Estimated by a model fitted to DFT

At the ML-predicted HSE06 level, Ca substituting for Hf paired with an extra, interstitial N atom in Hf0.5Zr0.5O2 in hafnia's polar orthorhombic form, with Hf and Zr in alternate (001) planes shows a fixed-charge binding energy (q = +2) of 1.61 eV.
At the ML-HSE06 level, the P_C-Cu_i pair in C (space group Fd-3m) shows a pair binding energy (P_C(+1) + Cu_i(0) → P_C–Cu_i(+1)) of 0.18 eV.
At the ML-estimated HSE06 level, Ta occupying one In site as a nearest neighbour of one O atom in place of a host In atom in crystalline InGaZnO4, with Ga and Zn ordered in rows shows a binding energy (positive if they attract) (between neutral defects) of 2.04 eV.
At the ML-estimated HSE06 level, an extra Na atom between lattice sites adjacent to the N_O substitutional defect in rhombohedral LaAlO3 shows a binding energy associated with N_O(0) + Na_i(+1) → N_O–Na_i(+1) of 0.17 eV.
At the ML-HSE06 level, Bi occupying one Si site as a nearest neighbour of one Li atom in an interstitial position in diamond cubic Si shows a binding energy (positive if they attract) (Bi_Si(0) + Li_i(+1) → Bi_Si–Li_i(+1)) of -0.03 eV.
At the ML-estimated HSE06 level, Ta on the In sublattice adjacent to substitutional In on the O site in bixbyite In2O3 shows a complex binding energy for total charge +5 of -1.46 eV.
At the ML-HSE06 level, a H_i interstitial beside a Fe_Al substitution in theta-Al2O3 shows a binding energy of the neutral pair of 2.72 eV.
According to surrogate HSE06, the La_Hf-Co_i complex in monoclinic HfO2 (space group P21/c) has a binding energy (positive if they attract) (La_Hf(-1) + Co_i(+2) → La_Hf–Co_i(+1)) of 0.72 eV.
According to estimated HSE06, a Te_Ge substitution paired with interstitial chromium in Ge-I has a binding energy (positive if they attract) (Te_Ge(+2) + Cr_i(0) + e⁻ → Te_Ge–Cr_i(+1)) of 0.49 eV.
At the ML-estimated HSE06 level, a complex of C at an O site and a Sn_Zn substitution in wurtzite ZnO (space group P63mc) shows an energy released by the reaction C_O(-1) + Sn_Zn(+1) → C_O–Sn_Zn(0) of 1.96 eV.
According to ML-predicted HSE06, Ga on Si's site next to a vacancy of Zr in zircon, ZrSiO4 has a pair binding energy (Ga_Si(-1) + v_Zr(-4) → Ga_Si–v_Zr(-5)) of -1.23 eV.
At the ML-predicted HSE06 level, the As_In substitutional defect and N substituting for P side by side in ZB InP shows a binding energy with the Fermi level at the conduction band's bottom of 0.62 eV.